{"compound": "purple plague (111)–1L platinum disulfide interface", "method": "ML-r2SCAN+rVV10 with HSE06 band edges", "remark": "this method failed a lab check", "electron barrier [eV]": 1.02}
{"compound": "bismuth(0001)–1L germanium selenide interface", "method": "ML-r2SCAN+rVV10 with HSE06 band edges", "remark": "this method failed a lab check", "electron barrier [eV]": 0.96}
{"compound": "silver(100)–1L lead iodide interface", "method": "ML-r2SCAN+rVV10 with HSE06 band edges", "remark": "this method failed a lab check", "electron barrier [eV]": -0.25}
{"compound": "Td-WTe₂–1L hafnium disulfide interface", "method": "ML-r2SCAN+rVV10 with HSE06 band edges", "remark": "this method failed a lab check", "electron barrier [eV]": 0.24}
{"compound": "titanium carbide (100)–1L tin selenide interface", "method": "ML-r2SCAN+rVV10 with HSE06 band edges", "remark": "this method failed a lab check", "electron barrier [eV]": 1.07}
{"compound": "monolayer WSi2N4 on Ni(110)", "method": "ML-r2SCAN+rVV10 with HSE06 band edges", "remark": "this method failed a lab check", "electron barrier [eV]": 0.39}
{"compound": "platinum(111)–1L germanium monosulfide interface", "method": "ML-r2SCAN+rVV10 with HSE06 band edges", "remark": "this method failed a lab check", "electron barrier [eV]": 1.17}
{"compound": "graphite–1L WSi₂N₄ interface", "method": "ML-r2SCAN+rVV10 with HSE06 band edges", "remark": "this method failed a lab check", "electron barrier [eV]": 1.62}
{"compound": "1T-TaSe₂–1L gallium(II) sulfide interface", "method": "ML-r2SCAN+rVV10 with HSE06 band edges", "remark": "this method failed a lab check", "electron barrier [eV]": 1.41}
{"compound": "silver(110)–1L zirconium nitride chloride interface", "method": "ML-r2SCAN+rVV10 with HSE06 band edges", "remark": "this method failed a lab check", "electron barrier [eV]": 0.08}
{"compound": "hafnium nitride (100)–1L WSSe (S side down) interface", "method": "ML-r2SCAN+rVV10 with HSE06 band edges", "remark": "this method failed a lab check", "electron barrier [eV]": 0.37}
{"compound": "thallium(0001)–1L bismuth oxychloride interface", "method": "ML-r2SCAN+rVV10 with HSE06 band edges", "remark": "this method failed a lab check", "electron barrier [eV]": -0.42}
{"compound": "monolayer SnS2 on AuIn2(111)", "method": "ML-r2SCAN+rVV10 with HSE06 band edges", "remark": "this method failed a lab check", "electron barrier [eV]": 0.18}
{"compound": "tantalum(111)–1L antimonene interface", "method": "ML-r2SCAN+rVV10 with HSE06 band edges", "remark": "this method failed a lab check", "electron barrier [eV]": 1.21}
{"compound": "vanadium ditelluride–1L platinum ditelluride interface", "method": "ML-r2SCAN+rVV10 with HSE06 band edges", "remark": "this method failed a lab check", "electron barrier [eV]": 0.75}
{"compound": "monolayer SnO on 1T-TaS2", "method": "ML-r2SCAN+rVV10 with HSE06 band edges", "remark": "this method failed a lab check", "electron barrier [eV]": 2.81}
{"compound": "rhodium(111)–1L WSSe (S side down) interface", "method": "ML-r2SCAN+rVV10 with HSE06 band edges", "remark": "this method failed a lab check", "electron barrier [eV]": 0.80}
{"compound": "palladium(111)–1L hafnium diselenide interface", "method": "ML-r2SCAN+rVV10 with HSE06 band edges", "remark": "this method failed a lab check", "electron barrier [eV]": 0.40}
{"compound": "monolayer α-In2Se3 (tetrahedral In down) on Co(0001)", "method": "ML-r2SCAN+rVV10 with HSE06 band edges", "remark": "this method failed a lab check", "electron barrier [eV]": 0.14}
{"compound": "hafnium ditelluride–1L platinum ditelluride interface", "method": "ML-r2SCAN+rVV10 with HSE06 band edges", "remark": "this method failed a lab check", "electron barrier [eV]": 0.85}
{"compound": "graphite–1L bismuth oxybromide interface", "method": "ML-r2SCAN+rVV10 with HSE06 band edges", "remark": "this method failed a lab check", "electron barrier [eV]": -0.17}
{"compound": "vanadium(100)–1L bismuth telluride interface", "method": "ML-r2SCAN+rVV10 with HSE06 band edges", "remark": "this method failed a lab check", "electron barrier [eV]": -0.52}
{"compound": "monolayer SnS2 on Ru(11-20)", "method": "ML-r2SCAN+rVV10 with HSE06 band edges", "remark": "this method failed a lab check", "electron barrier [eV]": 0.73}
{"compound": "arsenic(011̄2)–1L tin selenide interface", "method": "ML-r2SCAN+rVV10 with HSE06 band edges", "remark": "this method failed a lab check", "electron barrier [eV]": 1.02}
{"compound": "niobium carbide (100)–1L bismuth selenide interface", "method": "ML-r2SCAN+rVV10 with HSE06 band edges", "remark": "this method failed a lab check", "electron barrier [eV]": -0.89}
{"compound": "Pt₃Sn(111)–1L tin selenide interface", "method": "ML-r2SCAN+rVV10 with HSE06 band edges", "remark": "this method failed a lab check", "electron barrier [eV]": 0.91}
{"compound": "monolayer Bi2Se3 on AuIn2(111)", "method": "ML-r2SCAN+rVV10 with HSE06 band edges", "remark": "this method failed a lab check", "electron barrier [eV]": -0.85}
{"compound": "arsenic(011̄2)–1L tin disulfide interface", "method": "ML-r2SCAN+rVV10 with HSE06 band edges", "remark": "this method failed a lab check", "electron barrier [eV]": 0.22}
{"compound": "CuZn(110)–1L platinum disulfide interface", "method": "ML-r2SCAN+rVV10 with HSE06 band edges", "remark": "this method failed a lab check", "electron barrier [eV]": 1.01}
{"compound": "hafnium(101̄0)–1L gallium telluride interface", "method": "ML-r2SCAN+rVV10 with HSE06 band edges", "remark": "this method failed a lab check", "electron barrier [eV]": 1.20}
{"compound": "Ti₂CCl₂–1L α-In₂Se₃ (tetrahedral indium down) interface", "method": "ML-r2SCAN+rVV10 with HSE06 band edges", "remark": "this method failed a lab check", "electron barrier [eV]": 0.72}
{"compound": "rhodium(110)–1L bismuth oxychloride interface", "method": "ML-r2SCAN+rVV10 with HSE06 band edges", "remark": "this method failed a lab check", "electron barrier [eV]": -0.22}